Surrogate-model predictions

Q: What does ML-predicted HSE06 give for C on O's site next to Li on La's site in rhombohedral LaAlO3 (R-3c)?
A: The pair binding energy (Fermi level in the middle of the gap, positive if bound) is 2.6 eV.

Q: What does estimated HSE06 give for a complex of Fe replacing Si and Nb replacing Hf in hafnon (HfSiO4)?
A: The pair binding energy (neutral defects, positive if bound) is 2.77 eV.

Task: estimate the surrogate HSE06 result for a complex of Ca replacing In and Ge replacing In in In1 P1.
Answer: pair binding energy (Ca_In^{1-} + Ge_In^{1+} → (Ca_In–Ge_In)^{0}, positive if bound) 0.37 eV

Q: What does estimated HSE06 give for a complex of Li replacing Zn and a Cu interstitial defect in O1 Zn1?
A: The pair binding energy (Li_Zn^{1-} + Cu_i^{2+} → (Li_Zn–Cu_i)^{1+}, positive if bound) is 1.79 eV.

Task: estimate the ML-HSE06 result for a complex of Sc replacing Sn and Sc replacing Sn in rutile SnO2.
Answer: pair binding energy (Sc_Sn^{1-} + Sc_Sn^{0} → (Sc_Sn–Sc_Sn)^{1-}, positive if bound) 0.53 eV

Q: What does estimated HSE06 give for a complex of As replacing W and C replacing S in 2H-WS2 (P63/mmc)?
A: The pair binding energy (As_W^{1-} + C_S^{0} → (As_W–C_S)^{1-}, positive if bound) is 0.26 eV.

Task: estimate the estimated HSE06 result for a complex of In replacing Ga and a Co interstitial defect in monoclinic Ga2O3.
Answer: pair binding energy (Fermi level in the middle of the gap, positive if bound) -0.07 eV

Q: What does ML-estimated HSE06 give for a complex of Mg replacing In and Ti replacing In in CuAu-type In0.5Ga0.5As (alloy in an ordered configuration)?
A: The pair binding energy (neutral defects, positive if bound) is 0.87 eV.

Q: What does ML-predicted HSE06 give for a complex of Be replacing Ga and interstitial N in Ga1 N1?
A: The pair binding energy (Fermi level at the conduction band minimum, positive if bound) is 0.34 eV.

Task: estimate the ML-HSE06 result for a complex of C replacing O and K replacing Hf in o-HfO2 (Pca21).
Answer: pair binding energy (neutral defects, positive if bound) 7.42 eV

Task: estimate the estimated HSE06 result for a complex of Te replacing C and interstitial Si in 4H-SiC.
Answer: pair binding energy (Fermi level at the conduction band minimum, positive if bound) 1.31 eV

Task: estimate the ML-estimated HSE06 result for Cl on N's site next to a vacancy of Al in wurtzite AlN (P63mc).
Answer: pair binding energy (Cl_N^{2+} + V_Al^{0} → (Cl_N–V_Al)^{2+}, positive if bound) 2.37 eV

Q: What does surrogate HSE06 give for a complex of Si replacing Ga and Ta replacing Ga in As1 Ga1?
A: The pair binding energy (Si_Ga^{1+} + Ta_Ga^{2+} → (Si_Ga–Ta_Ga)^{3+}, positive if bound) is -0.58 eV.

Q: What does ML-estimated HSE06 give for a complex of Te replacing P and a Cu interstitial defect in Ga1 P1?
A: The pair binding energy (Te_P^{1+} + Cu_i^{1+} → (Te_P–Cu_i)^{2+}, positive if bound) is -0.3 eV.

Q: What does estimated HSE06 give for interstitial Li next to interstitial Mn in zinc-blende SiGe (F-43m) (an ordered alloy)?
A: The pair binding energy (neutral defects, positive if bound) is 0.4 eV.

Q: What does estimated HSE06 give for a complex of Cu replacing Al and a K interstitial defect in θ-Al2O3 (C2/m)?
A: The pair binding energy (Cu_Al^{2-} + K_i^{1+} → (Cu_Al–K_i)^{1-}, positive if bound) is 1.7 eV.

Q: What does ML-HSE06 give for a complex of Al replacing In and a H interstitial defect in bixbyite In2O3?
A: The pair binding energy (Fermi level in the middle of the gap, positive if bound) is 0.23 eV.

Q: What does ML-estimated HSE06 give for a complex of Be replacing Ti and a F interstitial defect in rutile TiO2?
A: The pair binding energy (Be_Ti^{0} + F_i^{1-} → (Be_Ti–F_i)^{1-}, positive if bound) is 0.98 eV.

Task: estimate the estimated HSE06 result for a complex of Br replacing O and a F interstitial defect in rutile GeO2 (P42/mnm).
Answer: pair binding energy (Br_O^{1+} + F_i^{1-} → (Br_O–F_i)^{0}, positive if bound) 0.77 eV

Task: estimate the ML-estimated HSE06 result for a complex of Ta replacing Ga and a Cl interstitial defect in Ga1 Sb1.
Answer: pair binding energy (Ta_Ga^{0} + Cl_i^{0} → (Ta_Ga–Cl_i)^{0}, positive if bound) 0.37 eV

Q: What does ML-HSE06 give for a complex of Al replacing Si and Y replacing Zr in O4 Si1 Zr1 (I41/amd)?
A: The pair binding energy (Al_Si^{0} + Y_Zr^{1-} → (Al_Si–Y_Zr)^{1-}, positive if bound) is 0.09 eV.

Task: estimate the ML-predicted HSE06 result for a complex of a F interstitial defect and a F interstitial defect in zinc-blende BN.
Answer: pair binding energy (Fermi level at the valence band maximum, positive if bound) 1.46 eV

Q: What does surrogate HSE06 give for a complex of Al on a lattice site and a Cu interstitial defect in diamond (C)?
A: The pair binding energy (Al_C^{1-} + Cu_i^{1-} → (Al_C–Cu_i)^{2-}, positive if bound) is -0.1 eV.

Task: estimate the surrogate HSE06 result for a complex of B replacing Si and Lu replacing Si in alpha-quartz SiO2 (P3221).
Answer: pair binding energy (neutral defects, positive if bound) 1.71 eV

Q: What does estimated HSE06 give for a complex of Te on a lattice site and Zn on a lattice site in Ge?
A: The pair binding energy (Te_Ge^{2+} + Zn_Ge^{2-} → (Te_Ge–Zn_Ge)^{0}, positive if bound) is 1.45 eV.

Q: What does ML-HSE06 give for a complex of C replacing Si and a H interstitial defect in N2 O1 Si2 (Cmc21)?
A: The pair binding energy (C_Si^{0} + H_i^{1-} → (C_Si–H_i)^{1-}, positive if bound) is 1.67 eV.

Task: estimate the surrogate HSE06 result for F on O's site next to interstitial Co in hexagonal La2O3 (P-3m1).
Answer: pair binding energy (F_O^{1+} + Co_i^{0} → (F_O–Co_i)^{1+}, positive if bound) 0.1 eV

Q: What does ML-estimated HSE06 give for Ti on Zr's site next to Ti on Zr's site in monoclinic ZrO2 (P21/c)?
A: The pair binding energy (Ti_Zr^{0} + Ti_Zr^{0} → (Ti_Zr–Ti_Zr)^{0}, positive if bound) is 0.11 eV.

Task: estimate the estimated HSE06 result for a complex of As replacing N and P replacing Si in β-Si3N4.
Answer: pair binding energy (neutral defects, positive if bound) 1.42 eV

Q: What does ML-predicted HSE06 give for a complex of a Cu interstitial defect and a F interstitial defect in wurtzite BeO (P63mc)?
A: The pair binding energy (Cu_i^{2+} + F_i^{1-} → (Cu_i–F_i)^{1+}, positive if bound) is 2.11 eV.

Q: What does estimated HSE06 give for Be on Zr's site next to P on O's site in HfZrO4 (Pc) (an ordered alloy)?
A: The pair binding energy (Be_Zr^{2-} + P_O^{1+} → (Be_Zr–P_O)^{1-}, positive if bound) is 1.89 eV.

Task: estimate the ML-HSE06 result for Al on Sn's site next to Be on Sn's site in α-SnO (P4/nmm).
Answer: pair binding energy (Al_Sn^{0} + Be_Sn^{0} → (Al_Sn–Be_Sn)^{0}, positive if bound) 0.23 eV